RbHC4O4Br6 in C2/c / ML-r2SCAN+rVV10 / bulk over shear modulus: 1.99
Zr2Pt6Cu in C2/m / ML-DFT-r2SCAN / bulk over shear modulus: 2.82
K24Ba3Ca21Sb8N16 in R-3 / ML-DFT-r2SCAN / bulk over shear modulus: 1.66
HfMn6Ga6 in Pnnm / ML-DFT-r2SCAN / bulk over shear modulus: 1.28
LaMg2Co in P-1 / ML-DFT-r2SCAN / bulk over shear modulus: 2.30
WMoAl2 in P4mm / ML-DFT-r2SCAN / bulk over shear modulus: 1.57
Mg2Ni2Sn in C2/c / ML-DFT-r2SCAN / bulk over shear modulus: 2.46
V2MnZn in P4/mmm / ML-DFT-r2SCAN / bulk over shear modulus: 1.37
La6PtCr in I4/mmm / ML-DFT-r2SCAN / bulk over shear modulus: 1.92
Sb3La2 in I4/mmm / ML-r2SCAN+rVV10 / bulk over shear modulus: 1.96
ScY5Al4 in P3m1 / ML-DFT-r2SCAN / bulk over shear modulus: 1.56
YPt3Hf in C2/m / ML-DFT-r2SCAN / bulk over shear modulus: 3.11